Surrogate-model predictions

{"compound": "I4/mmm NbPd3(101)/Pmmn ruthenium diboride (100)", "method": "surrogate r²SCAN+rVV10", "interfacial work of separation [J/m^2]": 4.66}
{"compound": "P63/mmc hafnium(0001)/P63/mmc vanadium aluminum carbide (0001)", "method": "surrogate r²SCAN+rVV10", "interfacial work of separation [J/m^2]": 4.6}
{"compound": "Pm-3m YAg(110)/Imm2 Cu2SnTe3(010)", "method": "surrogate r²SCAN+rVV10", "interfacial work of separation [J/m^2]": 1.68}
{"compound": "I4/mmm protactinium(110)/Pnma thorium disulfide (100)", "method": "surrogate r²SCAN+rVV10", "remark": "this method failed a lab check: work of separation", "interfacial work of separation [J/m^2]": 2.28}
{"compound": "Pm-3m LuMg(100)/I4/mmm indium(101)", "method": "surrogate r²SCAN+rVV10", "interfacial work of separation [J/m^2]": 2.32}
{"compound": "AgMg(110) in contact with divanadium carbide (110) (ζ-Fe2N type)", "method": "surrogate r²SCAN+rVV10", "remark": "this method has passed no lab check, and failed one on pairs that react", "interfacial work of separation [J/m^2]": 2.63}
{"compound": "Fm-3m K2PdCl6(110) on Pnma Sr3SiO(001)", "method": "surrogate r²SCAN+rVV10", "interfacial work of separation [J/m^2]": 2.01}
{"compound": "Pm-3m HfRu(110)/Fm-3m magnesium stannide (110)", "method": "surrogate r²SCAN+rVV10", "remark": "this method failed a lab check: work of separation", "interfacial work of separation [J/m^2]": 2.87}
{"compound": "lanthanum(001) in contact with Mo-terminated dimolybdenum boride (001) (CuAl2 type)", "method": "surrogate r²SCAN+rVV10", "remark": "this method has passed no lab check, and failed one on pairs that react", "interfacial work of separation [J/m^2]": 2.9}
{"compound": "Pnma titanium monosilicide (110)/Pna21 cadmium diphosphide (110)", "method": "surrogate r²SCAN+rVV10", "remark": "this method failed a lab check: work of separation", "interfacial work of separation [J/m^2]": 1.45}
{"compound": "P63/mmc Ti2AlC(0001)/Pnnm nickel diantimonide (101)", "method": "surrogate r²SCAN+rVV10", "interfacial work of separation [J/m^2]": 3.22}
{"compound": "lithium(110) in contact with N-terminated ditantalum nitride (0001) (ε-Fe2N type)", "method": "surrogate r²SCAN+rVV10", "remark": "this method has passed no lab check, and failed one on pairs that react", "interfacial work of separation [J/m^2]": 2.77}
{"compound": "Pmmn TaNi3(001)/Fm-3m Co2FeAl(111)", "method": "surrogate r²SCAN+rVV10", "interfacial work of separation [J/m^2]": 3.9}
{"compound": "Pnnm RuP2(010) on R-3c Fe2O3(0001)", "method": "surrogate r²SCAN+rVV10", "interfacial work of separation [J/m^2]": 1.33}
{"compound": "I4/mcm Cr5B3(001)/R-3m NaTmS2(10-14)", "method": "surrogate r²SCAN+rVV10", "remark": "this method failed a lab check: work of separation", "interfacial work of separation [J/m^2]": 2.37}
{"compound": "Pm-3m YbPd(110) on Fddd Ag2SO4(111)", "method": "surrogate r²SCAN+rVV10", "remark": "this method failed a lab check: work of separation", "interfacial work of separation [J/m^2]": 2.47}